Estimated by a model fitted to DFT

With surrogate HSE06, we obtain for a complex of Ag on the Si site and interstitial Mn in HfSiO4 (space group I41/amd) a stabilization energy of the pair in Ag_Si(-1) + Mn_i(+2) → Ag_Si–Mn_i(+1) of 3.3 eV.